# Approximate values from a learned model (not first-principles results)

When CaSi₂Cu (space group R3m, No. 160) is calculated with ML-r²SCAN, the figure of merit ρλ along the optimal transport axis is 15.7 ×10⁻¹⁶ Ω m².
We ran ML-r²SCAN on Sc₆Ni₂Ru (space group I4/mcm, No. 140) and found that its figure of merit ρλ along the optimal transport axis is 21.4 ×10⁻¹⁶ Ω m².
When La₅Co₂Au₂ (space group Cmce, No. 64) is calculated with ML-r²SCAN, the figure of merit ρλ along the optimal transport axis is 24.2 ×10⁻¹⁶ Ω m².
When SrY5ZnFePt (space group P31m) is calculated with ML-r²SCAN, the figure of merit ρλ along the optimal transport axis is 27.5 ×10⁻¹⁶ Ω m².
When BaMg₂Ga₂ (space group I4/mmm, No. 139) is calculated with ML-r²SCAN, the figure of merit ρλ along the optimal transport axis is 15.0 ×10⁻¹⁶ Ω m².
When Ba₂Pt₂Sb (space group C2/c, No. 15) is calculated with ML-r²SCAN, the figure of merit ρλ along the optimal transport axis is 22.2 ×10⁻¹⁶ Ω m².
When FeBa3Hf4 (space group P4/mmm) is calculated with ML-r²SCAN, the figure of merit ρλ along the optimal transport axis is 20.8 ×10⁻¹⁶ Ω m².
When SnMn₂Ag₄ (space group I4/mmm, No. 139) is calculated with ML-r²SCAN, the figure of merit ρλ along the optimal transport axis is 15.6 ×10⁻¹⁶ Ω m².
We ran ML-r2SCAN+rVV10 on Sc₃RhTe₂ (space group I4/mmm, No. 139) and found that its figure of merit ρλ along the optimal transport axis is 17.2 ×10⁻¹⁶ Ω m².
We ran ML-r²SCAN on SrFe₄Si₄ (space group I422, No. 97) and found that its figure of merit ρλ along the optimal transport axis is 38.7 ×10⁻¹⁶ Ω m².
When MnAu₆Zn (space group Pcca, No. 54) is calculated with ML-r²SCAN, the figure of merit ρλ along the optimal transport axis is 11.4 ×10⁻¹⁶ Ω m².
When Ca3Al13ZnCu2Ag2 (space group Cm) is calculated with ML-r²SCAN, the figure of merit ρλ along the optimal transport axis is 16.6 ×10⁻¹⁶ Ω m².
We ran ML-r²SCAN on Ca₃Mg₈Ga₃ (space group Immm, No. 71) and found that its figure of merit ρλ along the optimal transport axis is 15.7 ×10⁻¹⁶ Ω m².
When Mg₄Fe₂Ga₅ (space group P2/m, No. 10) is calculated with ML-r²SCAN, the figure of merit ρλ along the optimal transport axis is 13.3 ×10⁻¹⁶ Ω m².
We ran ML-r²SCAN on Ru₄IrGa₅ (space group P4/mmm, No. 123) and found that its figure of merit ρλ along the optimal transport axis is 6.78 ×10⁻¹⁶ Ω m².
We ran ML-r²SCAN on Cu₈Pb₂Bi (space group C2/m, No. 12) and found that its figure of merit ρλ along the optimal transport axis is 12.7 ×10⁻¹⁶ Ω m².
When Ba₂Ni₈Ge (space group Amm2, No. 38) is calculated with ML-r²SCAN, the figure of merit ρλ along the optimal transport axis is 17.4 ×10⁻¹⁶ Ω m².
When Ti₆Cr₉In₂Ge (space group C2/m, No. 12) is calculated with ML-r²SCAN, the figure of merit ρλ along the optimal transport axis is 19.2 ×10⁻¹⁶ Ω m².
When TiNi₅Ga₂ (space group I4/mmm, No. 139) is calculated with ML-r²SCAN, the figure of merit ρλ along the optimal transport axis is 16.5 ×10⁻¹⁶ Ω m².
When YIr₈P₂ (space group C2/m, No. 12) is calculated with ML-r²SCAN, the figure of merit ρλ along the optimal transport axis is 13.2 ×10⁻¹⁶ Ω m².
When Ca3TiTa3S8 (space group R-3m) is calculated with ML-r²SCAN, the figure of merit ρλ along the optimal transport axis is 25.2 ×10⁻¹⁶ Ω m².
When PdTiFe₂ (space group Pmma, No. 51) is calculated with ML-r²SCAN, the figure of merit ρλ along the optimal transport axis is 10.2 ×10⁻¹⁶ Ω m².
We ran ML-r²SCAN on Ni₈Pt₂Sb (space group C2/m, No. 12) and found that its figure of merit ρλ along the optimal transport axis is 9.7 ×10⁻¹⁶ Ω m².
We ran ML-r²SCAN on Y₂Fe₂Sn₂C (space group C2/m, No. 12) and found that its figure of merit ρλ along the optimal transport axis is 32.5 ×10⁻¹⁶ Ω m².
When C6NiRh (space group I4/mmm) is calculated with ML-r²SCAN, the figure of merit ρλ along the optimal transport axis is 16.2 ×10⁻¹⁶ Ω m².
When BaAg₅Zn₇ (space group Imm2, No. 44) is calculated with ML-r²SCAN, the figure of merit ρλ along the optimal transport axis is 12.8 ×10⁻¹⁶ Ω m².
We ran ML-r2SCAN+rVV10 on Ba₂Y₂P (space group C2/m, No. 12) and found that its figure of merit ρλ along the optimal transport axis is 49.9 ×10⁻¹⁶ Ω m².
We ran ML-r²SCAN on V₆WRu₅ (space group Immm, No. 71) and found that its figure of merit ρλ along the optimal transport axis is 8.2 ×10⁻¹⁶ Ω m².
We ran ML-r²SCAN on Sr₂NiIr₄As₃ (space group P4̄m2, No. 115) and found that its figure of merit ρλ along the optimal transport axis is 22.1 ×10⁻¹⁶ Ω m².
When Ti8ZnBi2 (space group C2/m) is calculated with ML-r²SCAN, the figure of merit ρλ along the optimal transport axis is 38.2 ×10⁻¹⁶ Ω m².
When Al3Au9Mg2 (space group Immm) is calculated with ML-r²SCAN, the figure of merit ρλ along the optimal transport axis is 11.4 ×10⁻¹⁶ Ω m².
When LaScAg2Sn2 (space group P3m1) is calculated with ML-r²SCAN, the figure of merit ρλ along the optimal transport axis is 70 ×10⁻¹⁶ Ω m².